{"compound": "Li4SiGeMo4S6", "space_group": "Pm", "method": "ML-r2SCAN+rVV10", "G [GPa]": 47.3}